compound; symmetry; theory; average ħω_LO [meV]
tetragonal HfLa6Mg2O18Ta2; P4_122; ML-r²SCAN; 68
rhombohedral F3K3MoO3; R3; ML-r²SCAN; 39
orthorhombic Ba3Ca2MgS6; Pmmn; ML-r2SCAN+rVV10 and r2SCAN; 35
orthorhombic CaCrMg2N4; Pmn2_1; ML-r²SCAN; 73